Estimated by a model fitted to DFT

| Crystal | Theory | Remark | Work of separation [J/m²] |
|---|---|---|---|
| NaI(100) [Fm-3m] covered by Fe3Al2Si3(001) [P-1] | ML-estimated r2SCAN+rVV10 | - | 0.6 |
| Y2Ti2O7(110) [Fd-3m] covered by Ca2Nb2O7(110) [Fd-3m] | ML-estimated r2SCAN+rVV10 | - | 2.7 |
| SrS2(001) [I4/mcm] covered by CdZnTe2(100) [P-4m2] [zincblende (110)] | ML-estimated r2SCAN+rVV10 | - | 0.3 |
| InVO4(011) [Cmcm] covered by MgMoN2(10-10) [P6_3/mmc] | ML-estimated r2SCAN+rVV10 | - | 1.6 |
| BN(0001) [P6_3/mmc] covered by CdS(0001)B [P6_3mc] | ML-estimated r2SCAN+rVV10 | - | 0.3 |
| P4/nmm HfSiS(001) on R3m GeTe(11-20) | ML-estimated r2SCAN+rVV10 | this method failed a lab check: work of separation | 0.4 |
| Mo-terminated Mo2B(001) covered by Pb(111) | ML-estimated r2SCAN+rVV10 | this method has passed no lab check, and failed one on pairs that react | 2.5 |
| HfO2(100) [P4_2/nmc] covered by FeSi(110) [P2_13] | ML-estimated r2SCAN+rVV10 | - | 1.6 |
| Co2MnSn(100) [Fm-3m] covered by Au(100) [Fm-3m] | ML-estimated r2SCAN+rVV10 | - | 3.8 |
| SrSnO3(010) [Pnma] covered by LaSF(001) [P4/nmm] | ML-estimated r2SCAN+rVV10 | - | 1.6 |
| TiB(210) covered by Rh(111) | ML-estimated r2SCAN+rVV10 | this method has passed no lab check, and failed one on pairs that react | 5.4 |
| Cd(0001) on SrF2(110) (fluorite structure) | ML-estimated r2SCAN+rVV10 | this method failed a lab check: a work of adhesion's change between two substrates | 0.3 |